Neural-network predictions (not calculations):

When a bixbyite Dy<sub>2</sub>O<sub>3</sub>(110)/tetragonal BaCu<sub>2</sub>O<sub>2</sub>(100) stack is calculated with ML-r2SCAN+rVV10 with HSE06 band edges (remark: 4f levels left out), the barrier height for holes going from Dy<sub>2</sub>O<sub>3</sub> to BaCu<sub>2</sub>O<sub>2</sub> is -1.73 eV.

When CuS<sub>2</sub>Cl (2L) is calculated with ML-r2SCAN+rVV10 (remark: this method failed a lab check), the separation work is 0.273 J/m^2.

When the interface of KNbO<sub>3</sub> with Ba<sub>x</sub>Ca<sub>1−x</sub>TiO<sub>3</sub> (x = 0.5) on a (001) SrTiO<sub>3</sub> substrate is calculated with an ML model of a dielectric-dependent hybrid+SOC (remark: this method failed a lab check), the barrier height for holes going from KNbO<sub>3</sub> to Ba<sub>0.5</sub>Ca<sub>0.5</sub>TiO<sub>3</sub> is -0.25 eV.

We ran ML-r2SCANh on SrBe4O5 [Cmm2] and found that its static ε<sub>r</sub> is 9.3.

We ran ML-r2SCAN+rVV10 on amorphous Ge–Te–Se (32 at.% Ge, 34 at.% Te and 34 at.% Se) (remark: a learned potential made the glass) and found that its E<sub>form</sub> is -0.07 eV per atom.

When manganese(IV) carbonate [#14] is calculated with ML-r2SCAN+U+rVV10, the estimated bandgap energy is 1.79 eV.

When Nd<sub>7</sub>O<sub>17</sub>Se<sub>4</sub>F<sub>3</sub> [#2] is calculated with ML-DFT-r2SCAN, the hole effective mass m<sub>p</sub>* is 6.6 m0.

When P21/c ZnAs2(100) on P42/nmc Zn3P2(001) is calculated with ML-r2SCAN+rVV10 (remark: this method failed a lab check), the interface separation energy is 0.81 J/m^2.

When NiIr2Sn3 [Cmmm] is calculated with ML-DFT-r2SCAN, the ΔH<sub>f</sub> is -0.23 eV per atom.

When the InAs–amorphous Zr<sub>x</sub>Hf<sub>1−x</sub>O<sub>2</sub> (x = 0.6) interface is calculated with ML-r2SCAN with hybrid band edges (remark: a learned potential made the glass; this method failed a lab check), the barrier height for electrons going from InAs to Zr<sub>0.6</sub>Hf<sub>0.4</sub>O<sub>2</sub> is 3.03 eV.

When O diffusing interstitially in In<sub>2</sub>Te<sub>5</sub>O<sub>13</sub> [#2] (ion charge: 2, path: the easiest) is calculated with ML-HSE06 on a learned potential's paths, the E<sub>mig</sub> is 1.01 eV.

When Rb and Ni on each other's sites in RbNi2Se3 [R-3m] (charge: 0) is calculated with ML-DFT-r2SCAN, the formation energy of a close antisite pair is 3.71 eV.

When a Co<sub>Al</sub> center in β-strontium aluminate [#173] is calculated with ML-DFT-HSE06 (remark: further charges may be stable), the (0/-1) acceptor level above the valence band is 2.96 eV.

We ran ML-r2SCAN+rVV10 on tetragonal BaWO<sub>4</sub>(001) with a rhombohedral Ba<sub>3</sub>As<sub>2</sub>O<sub>8</sub>(0001) overlayer (remark: this method failed a lab check) and found that its interface separation energy is 0.59 J/m^2.

When gallium vanadate [#12] is calculated with ML-r2SCANh, the electronic contribution to the dielectric constant is 4.76.

When BaAl3 [Cmmm] is calculated with ML-DFT-r2SCAN, the plasma frequency ω<sub>p</sub> is 4.12 eV.